Surrogate-model predictions for materials that may not exist (not calculations)

At the ML-r²SCAN+rVV10 with HSE06 band edges level, Fm-3m KCl(100) on P42/mnm MgCl2(110) shows a valence offset (film less substrate) of 0.88 eV.